ML-r²SCAN gives SrTi2O5 (C2) an electronic contribution to the dielectric constant of 4.94.
ML-HSE06, on the structure from r2SCAN predicts that K₂Zn(SeO₃)₂ (R-3m) has a high-frequency dielectric constant (HSE06) of 2.92.